At the ML-DFT-r2SCAN level, the (010) YNb$_{3}$ surface (Immm, No. 71) shows a workfunction of 3.9 eV.

At the ML-DFT-r2SCAN level, the (312) BiCrMg$_{2}$ surface (P4/mmm, No. 123) shows a workfunction of 3.8 eV.

According to ML-DFT-r2SCAN, the (010) surface of Sc6Fe15BC19 (Fmmm) has a workfunction of 3.7 eV.

According to ML-DFT-r2SCAN, the (311) Zr$_{2}$Ni$_{3}$Ge$_{4}$ surface (Cmce, No. 64) has a workfunction of 4.4 eV.

According to ML-DFT-r2SCAN, the (100) surface of Sc4AsS3 (Pm-3m) has a workfunction of 3.0 eV.

According to ML-DFT-r2SCAN, the (100) YbGa surface (Pm$\bar{3}$m, No. 221) has a workfunction of 3.9 eV.

At the ML-r2SCAN+rVV10 level, the (100) Ti$_{2}$BiO surface (P2$_{1}$/m, No. 11) shows a workfunction of 4.0 eV.

According to ML-DFT-r2SCAN, the (118) surface of Sc4Mg3 (I4/mmm) has a workfunction of 3.5 eV.

According to ML-r2SCAN+rVV10, the (20$\bar{2}$1) CaZn$_{5}$ surface (P6/mmm, No. 191) has a workfunction of 3.8 eV.

According to ML-DFT-PBEsol, the (112) surface of HfTa2Sn2Mo6Pd9 (Immm) has a workfunction of 4.6 eV.

At the ML-DFT-r2SCAN level, the (10$\bar{2}$) MnAl$_{3}$Ge surface (P1, No. 1) shows a workfunction of 4.2 eV.

According to ML-DFT-r2SCAN, the (001) ZrAl$_{4}$Ga surface (I4$_{1}$/amd, No. 141) has a workfunction of 4.2 eV.